Properties predicted by machine learning for known or invented materials (not simulated directly):

* a-HfO$_{2}$ with a CaPt metal gate, interfacial oxygen 7 nm⁻²: ML-DFT (r2SCAN) (remark: a learned potential made the glass) unrelaxed work of separation 3.14 J/m²
* a-HfO$_{2}$ with a crystalline VC metal gate, interfacial oxygen 4.5 nm⁻²: ML-DFT (r2SCAN) (remark: a learned potential made the glass) unrelaxed work of separation 3.36 J/m²
* a-ZrO$_{2}$ with a Fe$_{3}$Mg metal gate, interfacial oxygen 4.5 nm⁻²: ML-DFT (r2SCAN) (remark: a learned potential made the glass) unrelaxed work of separation 3.29 J/m²
* a-Al$_{2}$O$_{3}$ with a largely disordered BeHf metal gate, interfacial oxygen 7 nm⁻²: ML-DFT (r2SCAN) (remark: a learned potential made the glass) unrelaxed work of separation 2.74 J/m²
* a-ZrO$_{2}$ with an Ir$_{3}$Be metal gate, interfacial oxygen 2 nm⁻²: ML-DFT (r2SCAN) (remark: a learned potential made the glass) unrelaxed work of separation 2.87 J/m²
* crystalline MoZrC2 on amorphous HfSiO4 with 7 O/nm² between them: ML-DFT (r2SCAN) (remark: a learned potential made the glass) unrelaxed work of separation 1.59 J/m²
* a-HfSiO$_{4}$ with a crystalline NbNi metal gate, interfacial oxygen 7 nm⁻²: ML-DFT (r2SCAN) (remark: a learned potential made the glass) unrelaxed work of separation 1.83 J/m²
* ZrSi on amorphous HfSiO4 with 2 O/nm² between them: ML-DFT (r2SCAN) (remark: a learned potential made the glass) unrelaxed work of separation 1.88 J/m²
* a-HfO$_{2}$ with a GaHf metal gate, interfacial oxygen 4.5 nm⁻²: ML-DFT (r2SCAN) (remark: a learned potential made the glass) unrelaxed work of separation 3.60 J/m²
* a-ZrO$_{2}$ with a Cr$_{3}$Ca metal gate, interfacial oxygen 7 nm⁻²: ML-DFT (r2SCAN) (remark: a learned potential made the glass) unrelaxed work of separation 3.07 J/m²
* a-SiO$_{2}$ with a Sr$_{3}$Ir metal gate: ML-DFT (r2SCAN) (remark: a learned potential made the glass) unrelaxed work of separation 2.38 J/m²
* CoZr on amorphous HfSiO4 with 4.5 O/nm² between them: ML-DFT (r2SCAN) (remark: a learned potential made the glass) unrelaxed work of separation 2.27 J/m²
* a-ZrO$_{2}$ with a Ca$_{3}$Mo metal gate, interfacial oxygen 7 nm⁻²: ML-DFT (r2SCAN) (remark: a learned potential made the glass) unrelaxed work of separation 3.30 J/m²
* CdZr on amorphous SiO2: ML-DFT (r2SCAN) (remark: a learned potential made the glass) unrelaxed work of separation 0.54 J/m²
* a-HfO$_{2}$ with a SbMo metal gate: ML-DFT (r2SCAN) (remark: a learned potential made the glass) unrelaxed work of separation 0.31 J/m²
* a-Al$_{2}$O$_{3}$ with a Mn metal gate, interfacial oxygen 2 nm⁻²: ML-DFT (r2SCAN) (remark: a learned potential made the glass) unrelaxed work of separation 2.10 J/m²
* a-ZrO$_{2}$ with a Rh$_{3}$Pd metal gate: ML-DFT (r2SCAN) (remark: a learned potential made the glass) unrelaxed work of separation 1.53 J/m²
* a-HfO$_{2}$ with a Pt$_{3}$V metal gate, interfacial oxygen 2 nm⁻²: ML-DFT (r2SCAN) (remark: a learned potential made the glass) unrelaxed work of separation 2.66 J/m²
* a-ZrO$_{2}$ with a crystalline NbMoN$_{2}$ metal gate: ML-DFT (r2SCAN) (remark: a learned potential made the glass) unrelaxed work of separation 2.34 J/m²
* crystalline TaAlN2 on amorphous Al2O3 with 7 O/nm² between them: ML-DFT (r2SCAN) (remark: a learned potential made the glass) unrelaxed work of separation 4.27 J/m²
* a-Al$_{2}$O$_{3}$ with an Ir$_{3}$W metal gate: ML-DFT (r2SCAN) (remark: a learned potential made the glass) unrelaxed work of separation 1.75 J/m²
* a-HfO$_{2}$ with a crystalline MoAlC$_{2}$ metal gate: ML-DFT (r2SCAN) (remark: a learned potential made the glass) unrelaxed work of separation 2.41 J/m²
* a-Al$_{2}$O$_{3}$ with a crystalline OsRh metal gate, interfacial oxygen 7 nm⁻²: ML-DFT (r2SCAN) (remark: a learned potential made the glass) unrelaxed work of separation 1.27 J/m²
* crystalline Pd3Ir on amorphous HfO2 with 2 O/nm² between them: ML-DFT (r2SCAN) (remark: a learned potential made the glass) unrelaxed work of separation 1.79 J/m²
* Sb3Co on amorphous SiO2: ML-DFT (r2SCAN) (remark: a learned potential made the glass) unrelaxed work of separation 0.04 J/m²
* a-HfO$_{2}$ with a Ti$_{3}$Sb metal gate: ML-DFT (r2SCAN) (remark: a learned potential made the glass) unrelaxed work of separation 2.29 J/m²
* a-HfSiO$_{4}$ with a largely disordered La metal gate, interfacial oxygen 7 nm⁻²: ML-DFT (r2SCAN) (remark: a learned potential made the glass) unrelaxed work of separation 2.92 J/m²
* a-ZrO$_{2}$ with a Re$_{3}$Ru metal gate: ML-DFT (r2SCAN) (remark: a learned potential made the glass) unrelaxed work of separation 2.56 J/m²
* a-HfO$_{2}$ with a crystalline ScC metal gate: ML-DFT (r2SCAN) (remark: a learned potential made the glass) unrelaxed work of separation 4.04 J/m²
* a-ZrO$_{2}$ with a BiMo metal gate: ML-DFT (r2SCAN) (remark: a learned potential made the glass) unrelaxed work of separation 0.23 J/m²
* a-Al$_{2}$O$_{3}$ with a Mn$_{3}$Ir metal gate: ML-DFT (r2SCAN) (remark: a learned potential made the glass) unrelaxed work of separation 1.96 J/m²
* a-Al$_{2}$O$_{3}$ with a VTa metal gate: ML-DFT (r2SCAN) (remark: a learned potential made the glass) unrelaxed work of separation 3.18 J/m²